Surrogate-model predictions for known or invented materials (not simulated directly):

ML-r²SCAN with HSE06 band edges run on barium zinc arsenide BaZn₂As₂ (Pnma, orthorhombic), O replacing As, in the growth that favours it most (remark: further charges may be stable) finished: formation energy with Fermi level in mid gap = 1.88 eV
ML-r²SCAN+rVV10 run on amorphous Ge19Sb26S36Se19 (remark: a learned potential made the glass) finished: formation energy = -0.17 eV/atom